Machine-learning estimates, not calculations

crystal	functional	remark	result
I4/mmm Bi2O2Se(112) on Pnma SrIn2O4(100)	estimated r²SCAN+rVV10	-	interface separation energy 1.6 J m⁻²
film of Ag₃Sn (001) on Mo₅Ge₃ (110)	estimated r²SCAN+rVV10	-	interface separation energy 2.45 J m⁻²
film of CsF (100) on SrTe (100)	estimated r²SCAN+rVV10	-	interface separation energy 0.46 J m⁻²
P63/mmc Ta2AlC(0001) on P21212 Pd7Se4(110)	estimated r²SCAN+rVV10	-	interface separation energy 4.19 J m⁻²
film of Ir (100) on CuBSe₂ (101)	estimated r²SCAN+rVV10	this method failed a lab check: work of separation	interface separation energy 2.69 J m⁻²
film of In₂Se₃ (10-10) on CrSBr (001)	estimated r²SCAN+rVV10	-	interface separation energy 0.15 J m⁻²
film of K (110) on Pt₃Ge₂ (100)	estimated r²SCAN+rVV10	-	interface separation energy 1.48 J m⁻²
Al₃Sc (111)/rhenium diboride-structured ReB₂ (10−10) stack	estimated r²SCAN+rVV10	this method has passed no lab check, and failed one on pairs that react	work of interfacial separation per unit area 4.26 J m⁻²
film of ZrS₃ (001) on NdAlO₃ (11-20)	estimated r²SCAN+rVV10	-	interface separation energy 0.52 J m⁻²
film of Pt₃Ge (101) on Ag (100)	estimated r²SCAN+rVV10	-	interface separation energy 2.59 J m⁻²
film of LaGaO₃ (001) on VFeSb (110)	estimated r²SCAN+rVV10	-	interface separation energy 2.28 J m⁻²
film of TaAs₂ (20-1) on HfC (100)	estimated r²SCAN+rVV10	-	interface separation energy 1.36 J m⁻²
film of Co₂MnSi (110) on LaOF (100)	estimated r²SCAN+rVV10	this method failed a lab check: work of separation	interface separation energy 1.2 J m⁻²
film of PaAs₂ (001) on ZrCoBi (100)	estimated r²SCAN+rVV10	this method failed a lab check: work of separation	interface separation energy 1.96 J m⁻²
film of ScPt (110) on BeF₂ (10-10)	estimated r²SCAN+rVV10	this method failed a lab check: work of separation	interface separation energy 1.31 J m⁻²
Sn(100) on B-ended YB2(0001) (aluminium diboride structure)	estimated r²SCAN+rVV10	this method has passed no lab check, and failed one on pairs that react	work of interfacial separation per unit area 2.47 J m⁻²